# Approximate values from a learned model for real and hypothetical materials (not first-principles results)

ML-DFT-r2SCAN predicts that Ag3Li16Rh6Y3 (Immm, no. 71) has an absorption of a small sphere in water (400 to 700 nm) of 23 μm²/μm³.